Estimated by a model fitted to DFT

[estimated r2SCAN+rVV10] tetragonal Ir3Si(101)/tetragonal RuO2(101): ideal work of separation = 2.7 J m-2